Surrogate-model predictions

1. cubic ThRh3(111)/hexagonal AuSn(0001) interface: ML-r2SCAN+rVV10 W_sep 2.76 J/m²
2. cubic ScPdSb(100)/rhombohedral RbNdSe2(10-14) interface: ML-r2SCAN+rVV10 W_sep 1.11 J/m²
3. cubic ScPt3(100)/orthorhombic Pt3Ge2(001) interface: ML-r2SCAN+rVV10 W_sep 2.96 J/m²
4. hexagonal TaGe2(10-10)/cubic Ta(100) interface: ML-r2SCAN+rVV10 W_sep 4.12 J/m²
5. cubic ScNi2(111)/rhombohedral RbLaO2(0001) interface: ML-r2SCAN+rVV10 (remark: this method failed a lab check: work of separation) W_sep 0.49 J/m²
6. orthorhombic TiGe2(111)/monoclinic Nb2Se(001) interface: ML-r2SCAN+rVV10 W_sep 1.01 J/m²
7. tetragonal BaTiO3(110)/tetragonal AgAuF4(110) interface: ML-r2SCAN+rVV10 W_sep 1.18 J/m²
8. orthorhombic NaAlF4(010)/rhombohedral RbLaO2(10-14) interface: ML-r2SCAN+rVV10 W_sep 0.57 J/m²
9. hexagonal MoP(10-11)/tetragonal Ta2Ni(110) interface: ML-r2SCAN+rVV10 W_sep 5.05 J/m²
10. Na(110)/PdCoO2(01−12) (delafossite type): ML-r2SCAN+rVV10 (remark: this method has passed no lab check, and failed one on pairs that react) W_sep 1.45 J/m²
11. K(110) on CoSi2(110) (fluorite structure): ML-r2SCAN+rVV10 (remark: this method has passed no lab check, and failed one on pairs that react) W_sep 1.28 J/m²
12. orthorhombic ScAlO3(110)/rhombohedral MgTiO3(0001) interface: ML-r2SCAN+rVV10 W_sep 2.08 J/m²